Estimates from a network trained on simulations (not calculations)

NdIrGe (space group No. 198), (1 1 0)-oriented surface
functional: ML-r2SCAN
E_vac − EF: 2.95 eV

Mn₂Zn (space group No. 139), (0 0 1)-oriented surface
functional: ML-r2SCAN
E_vac − EF: 3.85 eV